Surrogate-model predictions

crystal; functional; remark; work of separation [J/m²]
Pbcn MgNb2O6(100) on R-3c InF3(01-12); estimated r2SCAN+rVV10; -; 1.03
Fm-3m NdSe(100) on Fm-3m HfO2(111); estimated r2SCAN+rVV10; this method failed a lab check: work of separation; 0.99
film of cubic SrTl(110) on loellingite FeAs2(001); estimated r2SCAN+rVV10; this method failed a lab check: work of separation; 1.78
film of rhombohedral La2GeI2(0001) on cubic GaP(110); estimated r2SCAN+rVV10; -; 0.2
film of cubic Rb2O(111) on orthorhombic Ag2BaSnS4(100); estimated r2SCAN+rVV10; -; 0.34
film of tetragonal AgTcO4(001) on cubic C(110); estimated r2SCAN+rVV10; -; 2.12
Pm-3m YPd3(100) on Cmcm TiSi2(010); estimated r2SCAN+rVV10; -; 3.96
film of marcasite-type NiSb2(010) on trigonal SnSe2(0001); estimated r2SCAN+rVV10; this method failed a lab check: work of separation; 0.32
P63/mmc NbSe2(0001) on Cmcm AgCuS(110); estimated r2SCAN+rVV10; this method failed a lab check: work of separation; 0.65
film of TiSi2(001) [Fddd] on δ-UO3(110); estimated r2SCAN+rVV10; this method failed a lab check: work of separation; 1.93
R-3m RbTmS2(0001) on Cmc21 Cs2Se3(110); estimated r2SCAN+rVV10; -; 0.39
P63/mmc Nb2GaC(0001) on R-3m TlErS2(0001); estimated r2SCAN+rVV10; this method failed a lab check: work of separation; 1.27
P21/c La2SiO5(010) on Pm-3m Ca3PN(110); estimated r2SCAN+rVV10; -; 1.27
P63/mmc Nb2AlC(0001) on Fm-3m NbN(100); estimated r2SCAN+rVV10; -; 3.47
film of monoclinic Pd5B2(100) on palmierite-type Sr3V2O8(01-12); estimated r2SCAN+rVV10; this method failed a lab check: work of separation; 0.89
film of 1T-PtTe2(0001) on tetragonal CuInSe2(110); estimated r2SCAN+rVV10; this method failed a lab check: work of separation; 0.31
film of cubic LaTe(100) on perovskite Ti3AlC(100); estimated r2SCAN+rVV10; -; 1.48
Os(0001) on PtCoO2(11−20) (delafossite structure); estimated r2SCAN+rVV10; this method has passed no lab check, and failed one on pairs that react; 3.04
Pm-3m Ba3SnO(100) on Cmcm LaRh(010); estimated r2SCAN+rVV10; -; 1.14
film of tetragonal TlAlF4(001) on cubic CaTe(100); estimated r2SCAN+rVV10; -; 0.2
film of tetragonal W2B(001) on orthorhombic RuGa2(001); estimated r2SCAN+rVV10; this method failed a lab check: work of separation; 4.58
film of rhombohedral B13C2(0001) on hexagonal MoS2(0001); estimated r2SCAN+rVV10; this method failed a lab check: work of separation; 1.25
film of cubic LaMg(100) on orthorhombic Al2TiO5(010); estimated r2SCAN+rVV10; this method failed a lab check: work of separation; 1.62
film of fcc Cu(110) on orthorhombic TiGe2(111); estimated r2SCAN+rVV10; -; 2.65